Surrogate-model predictions

Compound; Method; Work of separation per unit area [J/m2]
monoclinic NdS2(100)/cubic GeTe(100) interface; ML-predicted r2SCAN+rVV10; 0.96